Predictions of a model fitted to DFT (not calculations):

compound & space group & method & remark & result \\
\hline
FeCo$_2$Sb$_6$(010) & #58 & ML-r2SCAN+D4 & - & surface energy 1.03 J/m^2 \\
Ba3Zr2Pd2F18 & P-1 & ML-HSEsol & - & predicted E$_g$ 3.95 eV \\
amorphous Si67Al33 oxynitride with 12% N & - & an ML model of a learned potential & - & ρ 2.49 g/cm^3 \\
amorphous Ti65Bi20Nb15 oxide & - & ML-r2SCAN with HSE06's shift & a learned potential made the glass; this method failed a lab check & predicted optical band gap E$_g$ from the Tauc plot 3.80 eV \\